Machine-learning estimates, not calculations

1. Pd₄S(100) on In(101): estimated r2SCAN+rVV10 work of separation 2.94 J/m²
2. Na(110)/Li₂CO₃(001) interface: estimated r2SCAN+rVV10 (remark: this method failed a lab check: a work of adhesion's change between two substrates) work of separation 0.44 J/m²
3. R-3m RbYS2(0001) on P-3m1 CaI2(0001): estimated r2SCAN+rVV10 work of separation 0.17 J/m²
4. CaZn₂P₂(0001) on hexagonal CdS(101̄0): estimated r2SCAN+rVV10 work of separation 0.93 J/m²